Predictions of a model fitted to DFT (not first-principles results).

With ML-DFT (r2SCAN), we obtain for diyttrium tricarbide (I-43d, no. 220) a phonon-limited resistivity at 300 K of 155 μΩ cm.
With ML-DFT (r2SCAN), we obtain for Ho14GaSn16Pt9Pb7 (C222, no. 21) a phonon-limited resistivity at 300 K of 43 μΩ cm.